Values estimated by a neural network for real and hypothetical materials.

| Crystal | Space group | Theory | G-modulus [GPa] |
|---|---|---|---|
| SrTiGeO5 | C2/c | ML-r2SCAN+rVV10 | 61 |
| Li4CdH3OF | P2_1/m | ML-DFT (r2SCAN) | 23 |